# A fitted model's guesses

Calculations on Immm RbO(011) on I-42d ZnSnP2(101) with ML-r2SCAN+rVV10 yield an interfacial dipole shift of -2.55 eV. With ML-r2SCAN+rVV10, we obtain for orthorhombic Y3Ge4(001) on monoclinic HgCdO2(100) an interfacial dipole shift of -1.71 eV.